1. β-AlGaO3/β-Al0.75In0.5Ga0.75O3 heterostructure grown on β-AlGaO3(010): an ML model of a dielectric-dependent hybrid + spin-orbit coupling (remark: this method failed a lab check) band offset VBM(first layer) − VBM(second layer) -0.13 eV
2. BiSc0.5Lu0.5O3/yttrium indium oxide heterostructure grown on K0.5Ag0.5NbO3(001): an ML model of a dielectric-dependent hybrid + spin-orbit coupling (remark: this method failed a lab check) band offset VBM(first layer) − VBM(second layer) 0.80 eV
3. lead titanate/barium stannate heterostructure grown on SrTiO3(001): an ML model of a dielectric-dependent hybrid + spin-orbit coupling (remark: this method failed a lab check) band offset VBM(first layer) − VBM(second layer) 1.78 eV
4. SrHf0.75Ge0.25O3/Y0.5Bi0.5Al0.25Sc0.75O3 heterostructure grown on KTa0.5Nb0.5O3(001): an ML model of a dielectric-dependent hybrid + spin-orbit coupling (remark: this method failed a lab check) band offset VBM(first layer) − VBM(second layer) -1.41 eV
5. sodium niobate/La0.5Y0.5ScO3 heterostructure grown on KTaO3(001): an ML model of a dielectric-dependent hybrid + spin-orbit coupling (remark: this method failed a lab check) band offset VBM(first layer) − VBM(second layer) 0.12 eV
6. sodium tantalate/K0.5Ag0.5NbO3 heterostructure grown on PbHfO3(001): an ML model of a dielectric-dependent hybrid + spin-orbit coupling (remark: this method failed a lab check) band offset VBM(first layer) − VBM(second layer) -0.31 eV
7. lead hafnate/Ba0.5Sr0.5ZrO3 heterostructure grown on SrHfO3(001): an ML model of a dielectric-dependent hybrid + spin-orbit coupling (remark: this method failed a lab check) band offset VBM(first layer) − VBM(second layer) 1.21 eV
8. β-AlGaO3/β-Al0.75Ga1.25O3 on β-Al0.5In0.5GaO3(010): an ML model of a dielectric-dependent hybrid + spin-orbit coupling (remark: this method failed a lab check) band offset VBM(first layer) − VBM(second layer) -0.03 eV
9. SrZr0.5Ti0.5O3/AgTa0.25Sb0.75O3 heterostructure grown on PrScO3(001): an ML model of a dielectric-dependent hybrid + spin-orbit coupling (remark: this method failed a lab check) band offset VBM(first layer) − VBM(second layer) -0.68 eV
10. barium titanate/calcium zirconate heterostructure grown on PbSnO3(001): an ML model of a dielectric-dependent hybrid + spin-orbit coupling (remark: this method failed a lab check) band offset VBM(first layer) − VBM(second layer) 0.82 eV
11. β-Al0.5In0.5GaO3/β-AlGaO3 on β-Ga2O3(010): an ML model of a dielectric-dependent hybrid + spin-orbit coupling (remark: this method failed a lab check) band offset VBM(first layer) − VBM(second layer) 0.22 eV
12. BaTiO3/NaSbO3 on Sr0.5Pb0.5Sn0.75Ti0.25O3(001): an ML model of a dielectric-dependent hybrid + spin-orbit coupling (remark: this method failed a lab check) band offset VBM(first layer) − VBM(second layer) 0.80 eV